# Surrogate-model predictions for possibly hypothetical materials (not first-principles results)

We ran ML-r²SCAN+rVV10 with HSE06 band edges on fcc Au(110) on top of hexagonal perovskite Ba$_{5}$Nb$_{4}$O$_{15}$(0001) (remark: this method failed a lab check) and found that its electron barrier is 0.96 eV.

We ran ML-r²SCAN with HSE06 band edges on Nb$_{i}$ in ScNbO$_{4}$ (scandium niobate) (space group P2/c, #13) (remark: further charges may be stable) and found that its transition level above valence band (+1/0) is 4.01 eV.

When Ba$_{2}$SSe$_{2}$ (space group I4/mmm, #139) is calculated with ML-r²SCAN+rVV10, the hole mass is 0.98 m_e.

When a neutral Se vacancy in Cs2SnSe4 (space group C2/m) (Se-rich) is calculated with ML-r²SCAN+rVV10, the formation energy is 0.67 eV.

When AlH$_{5}$K$_{2}$ (space group I4$_{1}$/amd, #141) is calculated with ML-hybrid DFT (HSE06), the estimated band gap is 3.85 eV.

We ran ML-DFT (r2SCAN) on C$_{2}$Hf$_{2}$InW (space group P6$_{3}$/mmc, #194) and found that its phonon-limited resistivity at 300 K is 23.5 μΩ cm.

We ran ML-DFT (r2SCAN) on NdO$_{4}$Se(1 0 0) surface (space group P2$_{1}$/c, #14) (from the bulk band edges) (remark: 4f levels left out) and found that its ionization energy is 7.00 eV.

We ran ML-r²SCAN+rVV10 with HSE06 band edges on cubic CrN(100) deposited on cubic SrSe(100) and found that its valence offset (film less substrate) is 0.70 eV.

We ran ML-DFT (r2SCAN) on the Al_Rh–Rh_Al double antisite in AlIn$_{4}$Rh (space group F-43m, #216) (charge: 0) and found that its energy to exchange two nearby atoms is 1.34 eV.

When hexagonal NbSi$_{2}$(10-10) on top of orthorhombic NaAlF$_{4}$(010) is calculated with ML-r²SCAN+rVV10 (remark: this method failed a lab check), the work of separation is 0.55 J/m².

When Eu$_{2}$Mg$_{17}$ (space group P6$_{3}$/mmc, #194) is calculated with ML-DFT (r2SCAN), the plasma frequency is 2.95 eV.

We ran ML-r²SCAN+rVV10 with HSE06 band edges on trigonal GaPO$_{4}$(10-10) deposited on monoclinic ScAl$_{3}$N$_{4}$(010) [wurtzite (11-20)] and found that its valence offset (film less substrate) is -3.34 eV.

When an isolated Na solute atom in beta-cobalt is calculated with ML-DFT (r2SCAN), the heat of solution from its element is 2.68 eV.

When Cu4SiGe8Sb3S16 (space group P2) is calculated with ML-DFT (r2SCAN), the plasma frequency is 1.37 eV.

We ran ML-DFT (r2SCAN) on In$_{2}$Pd$_{8}$Sb(0 0 1) surface (space group P4/mmm, #123) and found that its work function is 4.79 eV.

When amorphous N$_{52}$W$_{48}$ is calculated with ML-DFT (r2SCAN) (remark: a learned potential made the glass), the density is 13.48 g/cm³.